ML-r²SCAN+rVV10 gives amorphous Ga22Sb15Se63 (remark: a learned potential made the glass) a mass density of 4.88 g cm⁻³.
ML-r²SCAN+rVV10 predicts that amorphous Ge31Te31Se38 (remark: a learned potential made the glass) has a mass density of 4.76 g cm⁻³.
ML-r²SCAN+rVV10 gives amorphous Al38Si32B30 oxide (remark: a learned potential made the glass) a mass density of 2.35 g cm⁻³.
ML-r²SCAN gives non-crystalline Co₆₄Cr₅Nb₇P₂₄ (remark: a learned potential made the glass) a mass density of 7.87 g cm⁻³.
ML-r²SCAN+rVV10 predicts that Si₀.₄₈P₀.₃₁K₀.₂₁O₁.₈₄ glass (remark: a learned potential made the glass) has a mass density of 2.31 g cm⁻³.
ML-r²SCAN+rVV10 gives S₁₈Te₈₂ glass (remark: a learned potential made the glass) a mass density of 5.32 g cm⁻³.
ML-r²SCAN+rVV10 predicts that Ti₀.₅₃Al₀.₃₆Hf₀.₁₁O₁.₈₂ glass (remark: a learned potential made the glass) has a mass density of 4.45 g cm⁻³.
ML-r²SCAN+rVV10 predicts that amorphous Ti48Hf45Mg7 oxide (remark: a learned potential made the glass) has a mass density of 6.59 g cm⁻³.
ML-r²SCAN+rVV10 predicts that Hf₀.₄₉Zr₀.₄₃La₀.₀₈O₁.₉₆ glass (remark: a learned potential made the glass) has a mass density of 7.50 g cm⁻³.
ML-r²SCAN predicts that non-crystalline B₃₄Co₁₇Ni₄₉ (remark: a learned potential made the glass) has a mass density of 7.93 g cm⁻³.
ML-r²SCAN+rVV10 gives amorphous Zn35Ga35Si30 oxide (remark: a learned potential made the glass) a mass density of 4.21 g cm⁻³.
ML-r²SCAN+rVV10 gives Ge₀.₄₄Hf₀.₄Zn₀.₁₆O₁.₈₄ glass (remark: a learned potential made the glass) a mass density of 6.55 g cm⁻³.